| compound | space group | case | method | result |
|---|---|---|---|---|
| Na2PdTa2O7 | C2/c | at 300 K | ML-r2SCAN meta-GGA | isotopically pure κph 3.15 W m-1 K-1 |
| rhombohedral Na₂Pt₃Sb₂O₁₂ | R-3c, #167 | - | ML-r2SCAN meta-GGA | isotope-pure κph at T = 300 K, averaged over directions (BTE, r2SCAN) 13.6 W m-1 K-1 |
| CeCdF6 | R-3 | at 300 K | ML-r2SCAN meta-GGA | isotopically pure κph 1.55 W m-1 K-1 |
| tetragonal NdTeF | P4/nmm, #129 | 300 K | ML-r2SCAN meta-GGA | isotopically pure κph 3.9 W m-1 K-1 |
| tetragonal Cs₂PtCl₄ | P4/mmm, #123 | 300 K | ML-r²SCAN+rVV10 | isotopically pure κph 0.72 W m-1 K-1 |
| rhombohedral ordered Sn₀.₅Ge₀.₅Te₀.₅S₀.₅ | R3m, #160 | - | ML-r²SCAN+rVV10 | isotope-pure κph at T = 300 K, averaged over directions (BTE, r2SCAN) 2.20 W m-1 K-1 |
| tetragonal SrBePF | P4/nmm, #129 | temperature: 300 | ML-r2SCAN meta-GGA | isotope-pure κph at T = 300 K, averaged over directions (BTE, r2SCAN) 9.8 W m-1 K-1 |
| orthorhombic BaYCuS₃ | Pnma, #62 | 300 K | ML-r2SCAN meta-GGA | isotopically pure κph 2.36 W m-1 K-1 |
| monoclinic CdLa₂O₄ | P2₁, #4 | 300 K | ML-r²SCAN+rVV10 | isotopically pure κph 2.49 W m-1 K-1 |
| Er2O2Te | P-3m1 | at 300 K | ML-r2SCAN meta-GGA | isotopically pure κph 10.3 W m-1 K-1 |
| triclinic Li₁₄V₇Au₉Se₁₄S₁₅ | P1, #1 | - | ML-r2SCAN meta-GGA | isotope-pure κph at T = 300 K, averaged over directions (BTE, r2SCAN) 0.65 W m-1 K-1 |
| tetragonal ordered TlIn₀.₅Ga₀.₅Se₂ | P4/nbm, #125 | temperature: 300 | ML-r²SCAN+rVV10 | isotope-pure κph at T = 300 K, averaged over directions (BTE, r2SCAN) 0.62 W m-1 K-1 |
| monoclinic Ra₂Mg₃H₁₀ | C2/m, #12 | - | ML-r2SCAN meta-GGA | isotope-pure κph at T = 300 K, averaged over directions (BTE, r2SCAN) 3.9 W m-1 K-1 |
| hexagonal Na₅WSbS₈ | P-6m2, #187 | 300 K | ML-r²SCAN+rVV10 | isotopically pure κph 0.65 W m-1 K-1 |
| monoclinic Ba₂(SeO₄)F₂ | C2/c, #15 | 300 K | ML-r2SCAN meta-GGA | isotopically pure κph 1.28 W m-1 K-1 |
| tetragonal Hf₃SiTe₆S₆ | I4/m, #87 | - | ML-r²SCAN+rVV10 | isotope-pure κph at T = 300 K, averaged over directions (BTE, r2SCAN) 2.20 W m-1 K-1 |